Machine-learning estimates for known or invented materials (not first-principles results):

- Ni2Sb (space group P-62m, No. 189): ML-r2SCAN bulk modulus 152 GPa
- BAs (space group F-43m, No. 216), Cu-on-B substitution, at the chemical potential limit most favorable to the defect: ML-r²SCAN with HSE06 band edges (remark: further charges may be stable) formation energy with Fermi level in mid gap 2.22 eV
- In0.375Al0.1875Ga0.4375As/Al0.75Ga0.25Sb heterostructure grown on InAs(001): ML-HSE06 + SOC (remark: this method failed a lab check) electron barrier from the first layer into the second 1.06 eV
- (010)-oriented Mg2Ta10Nb5P surface (space group Pmmm, No. 47): ML-r2SCAN work function 3.91 eV